PdBi₂–1L-ZrS₃ interface | ML-r2SCAN+rVV10 with HSE06 band edges (remark: this method failed a lab check) | E_c − E_F at the interface 0.06 eV